Machine-learning estimates for known or invented materials (not simulated directly):

According to ML-r²SCAN+U+rVV10, the Na₂Co₅O₁₀(001) surface [P-1] has a VBM depth below vacuum of 3.79 eV. At the ML-r²SCAN level, the (110) surface of ZrO2 [C2/m] shows a VBM depth below vacuum of 7.04 eV.